# Estimates from a network trained on simulations for possibly hypothetical materials (not calculations)

At the ML-r2SCAN+rVV10 level, LiClO2 in bilayer form (remark: this method failed a lab check) shows a W_sep of 0.285 J/m^2. According to ML-r2SCAN+rVV10, Mn3Te4 in bilayer form (remark: this method failed a lab check) has a W_sep of 0.505 J/m^2. At the ML-r2SCAN+rVV10 level, CaO2C2H10 in bilayer form (remark: this method failed a lab check) shows a W_sep of 0.346 J/m^2. At the ML-r2SCAN+rVV10 level, ZrTeS in bilayer form (remark: this method failed a lab check) shows a W_sep of 0.283 J/m^2. At the ML-r2SCAN+rVV10 level, Ni2SbTe2 in bilayer form (remark: this method failed a lab check) shows a W_sep of 0.423 J/m^2. According to ML-r2SCAN+rVV10, bilayer Ta2ZnSe6 (remark: this method failed a lab check) has a W_sep of 0.320 J/m^2. At the ML-r2SCAN+rVV10 level, Fe2TaSe2 in bilayer form (remark: this method failed a lab check) shows a W_sep of 0.360 J/m^2. At the ML-r2SCAN+rVV10 level, Ni2SeTe2 in bilayer form (remark: this method failed a lab check) shows a W_sep of 0.467 J/m^2. According to ML-r2SCAN+rVV10, CrPd2O4 in bilayer form (remark: this method failed a lab check) has a W_sep of 0.495 J/m^2. According to ML-r2SCAN+rVV10, bilayer Cr(OH)2 (remark: this method failed a lab check) has a W_sep of 0.701 J/m^2. At the ML-r2SCAN+rVV10 level, bilayer GdI2 (remark: this method failed a lab check) shows a W_sep of 0.219 J/m^2. According to ML-r2SCAN+rVV10, HfRe2 in bilayer form (remark: this method failed a lab check) has a W_sep of 0.396 J/m^2.